* N2NaV in I-42d, tetragonal: ML-r²SCAN, quasi-harmonic to first order average linear CTE at 300 K (r2SCAN) 6 10⁻⁶/K